Predictions of a model fitted to DFT for materials that may not exist (not first-principles results).

At the ML-r²SCAN+rVV10 shifted to the HSE06 gap level, Bi₂Sr₆AsGe (space group #14) shows a direct absorption coefficient at 589 nm of 26.6 per μm.